crystal	symmetry	case	method	remark	result
NiPtMn	Pnma	-	ML-HSE06	-	predicted energy gap 0.00 eV
LiCu2Al7	P4/mnc	(103) surface	ML-r²SCAN	-	work function 4.05 eV
SrZnSnSe4	Fdd2	temperature: 300	ML-r2SCAN+rVV10	-	lattice contribution to the thermal conductivity at room temperature (directional average, single isotope per element, r2SCAN + BTE) 1.04 W/m-K
SnCu₂ZrO₆	#4	oxygen vacancy (Va_O) diffusion, ion charge: -2, path: the easiest	ML-HSE06 on a learned potential's paths	-	migration energy barrier 0.81 eV
hexagonal C(0001) grown on orthorhombic LaFeO₃(100)	-	-	ML-r2SCAN+rVV10	this method failed a lab check	work of interfacial separation 0.35 J/m2
KTa₀.₇₅Nb₀.₂₅O₃/PbTiO₃ interface (substrate: SrHf₀.₅Sn₀.₅O₃(001))	-	-	an ML model of a dielectric-dependent hybrid with spin–orbit coupling	this method failed a lab check	VBM of KTa₀.₇₅Nb₀.₂₅O₃ relative to PbTiO₃ -0.92 eV
Sn₁₂InAu₄	#204	-	ML-r²SCAN	-	elastic shear modulus 16.9 GPa
a-HfO₂–largely disordered Ta₃Pt interface	-	-	ML-r²SCAN	a learned potential made the glass; this method failed a lab check	metal gate effective work function 3.84 eV